| formula | space group | theory | predicted bandgap energy [eV] |
|---|---|---|---|
| monoclinic Ga8SnS12F4 | No. 12 | ML-rev-vdW-DF2 | 1.18 |